Formula  Theory  ΔG_seg (bulk → GB) [eV]
solid solution of potassium in cobalt at a temperature of 750 K  ML-r²SCAN  -1.86
Cd in Au at 600 K  ML-r²SCAN  -0.23